Rough figures, taken from calculations and perturbed at random.

The approximate DFT (r2SCAN) data give the migration barrier in the (0 0 1) plane for interstitial cobalt diffusion in BeO (P6_3mc, no. 186, wurtzite, singly positive, unpaired electrons: 2) as about 0.99 eV.
Note that the approximate r²SCAN with HSE06 band edges hole barrier height for the VSi2/AlN(000-1) metal-semiconductor junction (remark: this method failed its lab check) is about 3.63 eV.
Approximate hybrid DFT (HSE06) puts the association energy (neutral pair from neutral constituents, energy cost of separating the pair) for Cd on Ga's site next to Te on P's site in zinc-blende GaP (F-43m) at about 3.2 eV.
As for the hydrogen interstitial next to phosphorus replacing silicon in zircon-type ZrSiO4, the charge-state transition level (0/2−) referenced to the VBM with approximate DFT (r2SCAN) comes out at 4.7 eV.
The approximate r²SCAN+rVV10 data give the separation work for the B-terminated TiB2(0001) (aluminium diboride type)/Pb(001) interface as about 2.2 J/m2.
Result for As-doped a-Ti0.50(Si,Ge)0.50/Si0.5Ge0.5 contact sample 9 (dopant on Si site 1, plane 3, coordination: 2 Ge + 2 Si), approximate r²SCAN (VASP, relaxed) level, segregation energy relative to the bulk: about -0.31 eV.
For ML MoSSe (S side down) on a CuZn(110) electrode, we find the approximate r²SCAN+rVV10 W_ad (unrelaxed) to be about 0.58 J/m2.
If you need the highest saddle-point energy for solute jumps for diffusion of boron-site zinc via boron vacancies in BN (F-43m, no. 216, zinc-blende, net charge -4) (remark: The guest and the vacancy have formal charges of one sign, so they may repel, and be kept together only by the definition), approximate DFT (r2SCAN) gives about 1.5 eV.
The approximate hybrid DFT (HSE06) number for the association energy (Fermi level at the host's own trapped hole's level, energy cost of separating the pair) of magnesium replacing titanium next to fluorine replacing oxygen in tetragonal SrTiO3 (I4/mcm, no. 140) (remark: sensitive to the host's soft mode; the perfect host can distort, which the reference lacks; the host may rearrange around F_O–Mg_Ti(+1); the host may rearrange around Mg_Ti(0)) is about 0.11 eV.
Density functional theory with approximate hybrid DFT (HSE06) puts the migration barrier in the (1 0 0) plane for S migration by the vacancy mechanism in HfO2 (P21/c, monoclinic, on O's site, paired with a vacancy of O, charge 0) at about 3.33 eV.
When an atom of tin inserted among 1 Ti and 6 Si neighbours in a void of the amorphous Ti0.50Si0.50 contact film on Si (sample no. 4, site no. 2) is treated with approximate HSE06 + spin-orbit coupling, the electron Schottky barrier shift Δφ_Bn is about 0.34 eV.
